Estimated by a model fitted to DFT

We ran ML-r2SCAN+rVV10 on Pnma MoGe2(001) on P-3m1 TiSe2(0001) and found that its ideal work of separation is 1.4 J/m2.
We ran ML-r2SCAN+rVV10 on B(101̄1) with a TaN(112̄0) (P6̄m2) overlayer (remark: this method failed a lab check: work of separation) and found that its ideal work of separation is 3.73 J/m2.
We ran ML-r2SCAN+rVV10 on In(001) with a fcc Co(110) overlayer and found that its ideal work of separation is 2.55 J/m2.
We ran ML-r2SCAN+rVV10 on Ca₃PN(110) with a Pt₃Si(101̄) overlayer (remark: this method failed a lab check: work of separation) and found that its ideal work of separation is 1.81 J/m2.
We ran ML-r2SCAN+rVV10 on RbAlF₄(001) with a CaTe(100) overlayer and found that its ideal work of separation is 0.14 J/m2.
We ran ML-r2SCAN+rVV10 on Fe₂B(001) with a CuSe₂(010) overlayer and found that its ideal work of separation is 2.6 J/m2.
We ran ML-r2SCAN+rVV10 on Pmmn Ag3Sn(100) on Cmcm CaTi2O4(010) and found that its ideal work of separation is 1.63 J/m2.
When α-cristobalite-type SiO₂(001) covered by Ga(010) is calculated with ML-r2SCAN+rVV10 (remark: this method failed a lab check: a work of adhesion's change between two substrates), the ideal work of separation is 1.6 J/m2.
When Lu(101̄1) with a VN(100) overlayer is calculated with ML-r2SCAN+rVV10, the ideal work of separation is 2.84 J/m2.
We ran ML-r2SCAN+rVV10 on NbB(010) covered by Pb(001) (remark: this method has passed no lab check, and failed one on pairs that react) and found that its ideal work of separation is 2.16 J/m2.
We ran ML-r2SCAN+rVV10 on SrTe(100) with a monoclinic HfO₂(111̄) overlayer and found that its ideal work of separation is 0.64 J/m2.
We ran ML-r2SCAN+rVV10 on MoSe₂(0001) with a NaErS₂(101̄4) overlayer and found that its ideal work of separation is 0.32 J/m2.